These notes report only estimates from a machine-learned model of what the named methods would give, not calculations or measurements. Some random noise has been added.

Entry for a single B atom replacing Ge placed at the Zr5Si3-on-Ge (110) interface (remark: an idealized interface): ML-r2SCAN solute segregation energy (energy with the dopant at its preferred interface site less that with it in the semiconductor) = -0.3 eV.
The interfacial dopant segregation energy that ML-r2SCAN assigns to interstitial Li where CrGe (FeSi type) meets Si (111) (remark: an idealized interface) is -0.3 eV.
At the ML-r2SCAN level, the interfacial dopant segregation energy for the ZrOs/Si (100) heterointerface hosting a single H interstitial (remark: an idealized interface) is -0.89 eV.
Here the interface segregation energy (referenced to the dopant inside the semiconductor, negative if the best interface site attracts it) for the Pd interstitial where CoSi meets Ge (111) (remark: an idealized interface) is given by ML-r2SCAN as -1.4 eV.
With ML-r2SCAN, the interfacial segregation energy for the Mn_i defect at the interface between Cr3Ge and Ge (111) (remark: an idealized interface) is -3.64 eV.
ML-r2SCAN | the Fe interstitial in the interfacial region of Ti/Ge (100) (remark: an idealized interface) | interface segregation energy (lowest-energy interface site minus semiconductor bulk site) | about -3.6 eV
We report the ML-r2SCAN segregation energy (energy change on moving the dopant from inside the semiconductor to its most stable interface site) for an extra F atom between lattice sites located at the Si (100)/Tl (hcp) boundary (remark: an idealized interface) as -1.8 eV.
As for a single N atom replacing Si at the TaSn2/SiGe (100) interface (remark: an idealized interface), the interfacial segregation energy with ML-r2SCAN comes out at -1.5 eV.
